Neural-network predictions for real and hypothetical materials:

| compound | method | remark | electron barrier from the first layer into the second [eV] |
|---|---|---|---|
| Al0.25Ga0.75As/GaAs0.8125Sb0.1875 on GaAs0.6875P0.3125(001) | ML-HSE06 + spin-orbit coupling | this method failed a lab check | -0.18 |
| In0.5Ga0.5As0.5Sb0.5–AlGaSb (Al fraction 0.0625) heterointerface on a (001) GaSb substrate | ML-HSE06 + spin-orbit coupling | this method failed a lab check | 0.53 |